TaP4Br bilayer by ML-r²SCAN+rVV10 (remark: this method failed a lab check) -> work of separation 0.310 J/m²
LiPH2S2 bilayer by ML-r²SCAN+rVV10 (remark: this method failed a lab check) -> work of separation 0.177 J/m²
Mg2Al2Se5 bilayer by ML-r²SCAN+rVV10 (remark: this method failed a lab check) -> work of separation 0.239 J/m²
bilayer NbZrS6 by ML-r²SCAN+rVV10 (remark: this method failed a lab check) -> work of separation 0.330 J/m²
ZrSiTe4 bilayer by ML-r²SCAN+rVV10 (remark: this method failed a lab check) -> work of separation 0.338 J/m²
Pb5Se2I6 bilayer by ML-r²SCAN+rVV10 (remark: this method failed a lab check) -> work of separation 0.219 J/m²
bilayer ThSe2Br2 by ML-r²SCAN+rVV10 (remark: this method failed a lab check) -> work of separation 0.217 J/m²
SrSiS3 bilayer by ML-r²SCAN+rVV10 (remark: this method failed a lab check) -> work of separation 0.288 J/m²
bilayer Bi4Te3S3 by ML-r²SCAN+rVV10 (remark: this method failed a lab check) -> work of separation 0.283 J/m²
LaGeI bilayer by ML-r²SCAN+rVV10 (remark: this method failed a lab check) -> work of separation 0.230 J/m²
In2TeSe2 bilayer by ML-r²SCAN+rVV10 (remark: this method failed a lab check) -> work of separation 0.262 J/m²
bilayer Mn2NiSe4 by ML-r²SCAN+rVV10 (remark: this method failed a lab check) -> work of separation 0.471 J/m²
CuC3NH4I bilayer by ML-r²SCAN+rVV10 (remark: this method failed a lab check) -> work of separation 0.224 J/m²
bilayer CdYGaTe4 by ML-r²SCAN+rVV10 (remark: this method failed a lab check) -> work of separation 0.271 J/m²
bilayer CaCl2(H2O)2 by ML-r²SCAN+rVV10 (remark: this method failed a lab check) -> work of separation 0.410 J/m²
bilayer FeTe3 by ML-r²SCAN+rVV10 (remark: this method failed a lab check) -> work of separation 0.406 J/m²